Estimates, from a fitted model

For each compound: ML-estimated thermal conductivity [W/(m K)]; ML-estimated heat of formation [eV/atom]; ML-estimated incompressibility [GPa]
Ag2CdS4Sn: 0.97 -0.43 51
Nb0.9Ta0.1AlO4: 1.95 -3.2 180
FeNaSe2: 2.85 -0.73 27
BeAl1.96Cr0.04O4: 25.2 -3.4 240
KO8Te2Y: 2.89 -1.9 80
Ag2I3K: 0.187 -0.76 13
Zr0.37Nd0.75Ir0.98Sb0.9: 5.8 -1.0 130
Co3S5Zr: 2.68 -0.9 80
SrZrF6 (strontium hexafluorozirconate): 2.17 -4.1 41
Cl6FeNaRb2: 1.20 -1.8 22
LaSb0.9Bi0.1Se2O: 1.30 -1.8 56
Na0.6Ag0.4HF2 (R-3m): 1.03 -2.0 32
Cu3NbS3.21Se0.79: 2.94 -0.69 44
Sm0.04Dy1.96O3: 6.3 -3.9 150
Mn3Sn2Te6: 1.17 -0.39 28
Se4SiZr: 1.75 -1.0 35
Ba2FeSe5Sm: 0.73 -1.7 45
Ag3As7Si: 0.90 -0.04 61
Lu2Se3 (lutetium(III) selenide): 3.08 -2.0 55
NaLaO2: 3.30 -3.0 78
Ca3MoO12Sn3: 2.06 -2.5 130
N7P3Zn3: 10.5 -0.58 180
RuSbY: 11.4 -0.78 110
Cs0.01K0.99LaTi2O6: 2.46 -3.4 140
Ge2Mn3Te6 (P-31c): 1.50 -0.34 29
SeF6: 1.47 -1.6 6.9
Cd2Si: 7.4 0.02 63
Mn0.04Ti0.96C0.99: 35.3 -0.9 240
CdO2Sr (Pnma): 3.58 -2.2 110
Ba7In6O18Sn: 1.84 -2.4 100
Al2PbO5: 5.4 -2.5 170
B6Br6Eu6O19Ti2: 2.89 -2.9 69